Machine-learning estimates, not calculations

When I4/mmm TaNi2(001) on Pm-3m ScAl3(110) is calculated with ML-estimated r2SCAN+rVV10, the work of separation is 3.9 J/m^2.

We ran ML-estimated r2SCAN+rVV10 on MgO (100) grown on RbHoO2 (0001) and found that its work of separation is 0.2 J/m^2.

When Pm-3m TiRu(110) on P212121 BaGeO3(001) is calculated with ML-estimated r2SCAN+rVV10 (remark: this method failed a lab check: work of separation), the work of separation is 1.2 J/m^2.

When BaAgSb (0001) grown on IrF3 (0001) is calculated with ML-estimated r2SCAN+rVV10, the work of separation is 2.3 J/m^2.

We ran ML-estimated r2SCAN+rVV10 on Nb3Ge (100) grown on Nb3Sn (110) and found that its work of separation is 4.8 J/m^2.

We ran ML-estimated r2SCAN+rVV10 on LaCuOSe (102) grown on SrP (10-10) and found that its work of separation is 1 J/m^2.

When TaNi3 (001) grown on Pd4S (001) is calculated with ML-estimated r2SCAN+rVV10, the work of separation is 4 J/m^2.

We ran ML-estimated r2SCAN+rVV10 on LiCl (100) grown on monoclinic HfZrO4 (001) [ferroelectric hafnia (100)] and found that its work of separation is 1.1 J/m^2.

When Co2FeAl (110) grown on NiS (02-21) is calculated with ML-estimated r2SCAN+rVV10, the work of separation is 2.7 J/m^2.

We ran ML-estimated r2SCAN+rVV10 on F-43m GaP(110) on I41/a BaAu2O4(112) and found that its work of separation is 2.4 J/m^2.

We ran ML-estimated r2SCAN+rVV10 on PtTe (0001) grown on NaNO3 (0001) (remark: this method failed a lab check: work of separation) and found that its work of separation is 0.2 J/m^2.

When Pm-3m YPt3(110) on Pnma Sr3SiO(100) is calculated with ML-estimated r2SCAN+rVV10 (remark: this method failed a lab check: work of separation), the work of separation is 2.7 J/m^2.

When a film of Cr (110) on Y-terminated YB2 (11−21) is calculated with ML-estimated r2SCAN+rVV10 (remark: this method has passed no lab check, and failed one on pairs that react), the work of separation is 2.4 J/m^2.

We ran ML-estimated r2SCAN+rVV10 on TaN (10-10) (P-6m2) grown on ErMg (100) and found that its work of separation is 3.3 J/m^2.

We ran ML-estimated r2SCAN+rVV10 on a film of Rh (111) on Ta-terminated Ta2B (001) (remark: this method has passed no lab check, and failed one on pairs that react) and found that its work of separation is 6.1 J/m^2.

We ran ML-estimated r2SCAN+rVV10 on Fm-3m HoS(100) on P-421c Pd4Se(100) and found that its work of separation is 2.6 J/m^2.

When AlGaN2 (110) [wurtzite (10-10)] grown on ZnGeN2 (100) is calculated with ML-estimated r2SCAN+rVV10, the work of separation is 4.1 J/m^2.

When SrNb4O6 (001) grown on ScF3 (100) is calculated with ML-estimated r2SCAN+rVV10 (remark: this method failed a lab check: work of separation), the work of separation is 1.6 J/m^2.

We ran ML-estimated r2SCAN+rVV10 on CaBr2 (110) grown on SrCO3 (001) and found that its work of separation is 0.3 J/m^2.

When YRh2 (111) grown on IrO2 (101) is calculated with ML-estimated r2SCAN+rVV10, the work of separation is 4.6 J/m^2.

When Ir(111) on In2O3(11−20) (corundum structure) is calculated with ML-estimated r2SCAN+rVV10 (remark: this method failed a lab check: a work of adhesion's change between two substrates), the work of separation is 1.7 J/m^2.

We ran ML-estimated r2SCAN+rVV10 on Pd (100) grown on InGaSb2 (100) [zincblende (110)] (remark: this method failed a lab check: work of separation) and found that its work of separation is 2.9 J/m^2.

When NbIr (101) grown on ErMg (110) is calculated with ML-estimated r2SCAN+rVV10, the work of separation is 3.3 J/m^2.

We ran ML-estimated r2SCAN+rVV10 on NbTe4 (100) grown on NaBr (100) (remark: this method failed a lab check: work of separation) and found that its work of separation is 0.2 J/m^2.

When Pd2Si (11-21) grown on HgIn (11-20) is calculated with ML-estimated r2SCAN+rVV10, the work of separation is 1.8 J/m^2.

When ZrRu (100) grown on Nd (0001) is calculated with ML-estimated r2SCAN+rVV10, the work of separation is 3.7 J/m^2.

When FeRh (110) grown on In4Se3 (010) is calculated with ML-estimated r2SCAN+rVV10 (remark: this method failed a lab check: work of separation), the work of separation is 1.1 J/m^2.

We ran ML-estimated r2SCAN+rVV10 on Pm-3m TbMg(100) on P213 RhSi(100) and found that its work of separation is 3.2 J/m^2.

We ran ML-estimated r2SCAN+rVV10 on LaCd (100) grown on NbRh3 (111) and found that its work of separation is 3.5 J/m^2.

When ZrW2 (110) grown on GaSb (110) is calculated with ML-estimated r2SCAN+rVV10 (remark: this method failed a lab check: work of separation), the work of separation is 2.9 J/m^2.

We ran ML-estimated r2SCAN+rVV10 on Fd-3m TiW(111) [bcc (111)] on P42/mnm ZnF2(100) (remark: this method failed a lab check: work of separation) and found that its work of separation is 2.5 J/m^2.

We ran ML-estimated r2SCAN+rVV10 on HfGe2 (001) grown on CuSe2 (010) and found that its work of separation is 1.3 J/m^2.